ML-r2SCAN meta-GGA gives Zn₃Fe₂GeS₈ (Pc) (calculated at 300 K) an isotopically pure lattice thermal conductivity of 7.0 W/(m K).
ML-r2SCAN with HSE06's shift gives amorphous Ba72Bi15Sn13 oxide (remark: a learned potential made the glass; this method failed a lab check) an estimated Tauc gap of 3.27 eV.
ML-r2SCAN meta-GGA gives crystalline Ir₃Ag/hafnium oxide (remark: a learned potential made the glass; this method failed a lab check) an effective work function of 4.88 eV.
ML-r2SCAN on a learned potential's paths predicts that Ba migration by the vacancy mechanism in Ba3Nb2O8 (R-3m) (charge: 2, path: the easiest) has a migration barrier of 1.10 eV.
ML-r2SCAN meta-GGA predicts that ordered Ta₀.₆Nb₀.₄Cu₂Ni₃ (P1̄) has a bulk modulus of 211 GPa.
ML-r2SCAN with HSE06 band edges gives lithium incorporated on the strontium sublattice (LiSr) in SrWO₄ (I4₁/a) (in the growth limit that most favours this defect) (remark: further charges may be stable) a formation energy with Fermi level in mid gap of 0.65 eV.
ML-r2SCAN+rVV10 gives a (010)-oriented surface of Zr₃Mn₂FeGe₃Pt₉ (C2/m) a surface energy of 2.03 J/m².
ML-r2SCAN+rVV10 predicts that SrLa₂Au₆ (P6/mmm) has a bulk modulus of 78 GPa.
an ML model of the study of a defect (r2SCAN, against HSE06's band edges) predicts that gallium incorporated on the silicon sublattice (GaSi) in ordered Cd₀.₅Zn₀.₅SiAs₂ (I4̄) (remark: further charges may be stable) has a defect's formation energy in mid-gap, under the growth that favours it of -0.12 eV.
ML-r2SCAN+U gives ordered Hf₀.₀₆₂₅Zr₀.₉₃₇₅O₂ (P6₃/m) a formation energy of -3.77 eV per atom.
ML-optB86b-vdW gives NbS₃ (P2₁/m) an estimated band gap of 0.00 eV.
ML-r2SCAN+rVV10 gives FrPt₇Te₁₆F₄₈ (P1) a bulk modulus of 23.1 GPa.